# Properties predicted by machine learning for possibly hypothetical materials (not first-principles results)

According to ML-DFT-r2SCAN, Mg₃Rh₂HgIn₃ (P6̄2m) has a small-sphere absorption in water over the 400–700 nm range of 16.6 μm²/μm³. According to ML-r2SCAN with HSE06's shift, amorphous La93Ba7 oxide (remark: a learned potential made the glass; this method failed a lab check) has a refractive index n at λ = 633 nm of 2.067. According to ML-DFT-r2SCAN, U₄Ga₇Si₆ (Im3̄m) has a μ_0M of 0.005 T. At the ML-DFT-r2SCAN level, ScPdZn₃ (P2₁/m) shows a wavelength of the dip in R(λ) of 425 nm.